# ML estimates for known or invented materials

orthorhombic strontium manganese oxide SrMnO4 [P212121, #19] / ML-r²SCAN+U shifted to the HSE06 gap / 589 nm absorption coefficient due to k-conserving transitions 3.8 per μm
trigonal neodymium ruthenium phosphide NdRuP [P-3m1, #164] / ML-r2SCAN / Fermi-surface rms average of vF 4.30 ×10⁵ m/s
Ba2BiCoO5 [P21] / ML-r²SCAN+U / F_vib(100 K) 41.8 meV/atom
trigonal MgMnO6Sb2 [P-3, #147] / ML-r²SCAN+U and HSE06 / summed IR intensity ΣI_IR 6928 km/mol
BaY5O7F3 [Cmc21] / ML-r2SCAN / ⟨ħω_LO⟩ 57.6 meV
tetragonal intermetallic Mg5NiCu4 [P4/mmm, #123] / ML-r2SCAN / volume-normalised absorption cross-section of a small spherical particle in water over 700–1350 nm 3.35 μm²/μm³
TaTi2Ga2N [P2/c] / ML-r2SCAN / transverse contraction ratio 0.257
orthorhombic lithium aluminum selenide LiAlSe2 [Pna21, #33] / ML-r²SCAN+rVV10 / transverse sound velocity 2.39 km s⁻¹